Rh2Ra6AsBr3 (No. 12) | ML-r2SCAN + SOC | energy separation of the spin-split valence bands: 0.0 meV
C$_{12}$H$_{6}$F$_{4}$ (C2/c) | ML-r2SCAN + SOC | energy separation of the spin-split valence bands: 0.0 meV
Pd$_{3}$Tl$_{2}$Na$_{6}$Br$_{12}$F$_{3}$ (P2$_{1}$/c) | ML-r2SCAN + SOC | energy separation of the spin-split valence bands: 0.0 meV
LaAgGe2S4 (P2/m) | ML-r2SCAN + SOC | energy separation of the spin-split valence bands: 0.0 meV